Approximate values from a learned model for known or invented materials (not calculations)

Within ML-DFT (r2SCAN), the Al1 Li3 Pd6 (0001) surface (space group R-3, #148) is found to have a work function of 3.9 eV. The (100) surface of SrCuGe (space group P213) was studied in ML-r2SCAN+rVV10, where its work function equals 3.3 eV. the B6 Mg1 Ta2 (10-10) surface (space group P6/mmm, #191) was studied in ML-DFT (r2SCAN), where its work function equals 4.2 eV. the Cu1 Ir5 Sc6 (103) surface (space group Immm, #71) was studied in ML-DFT (r2SCAN), where its work function equals 3.5 eV. Within ML-DFT (r2SCAN), the Mn2 Pt1 (151) surface (space group Cmmm, #65) is found to have a work function of 4.3 eV. The (001) surface of YIrGa4Al (space group P4/mmm) was studied in ML-DFT (r2SCAN), where its work function equals 3.9 eV. the Ag3 Na2 (0001) surface (space group R-3m, #166) was studied in ML-DFT (r2SCAN), where its work function equals 2.4 eV. the Ni9 Rh2 Zn1 (0001) surface (space group P-3m1, #164) was studied in ML-DFT (r2SCAN), where its work function equals 4.9 eV.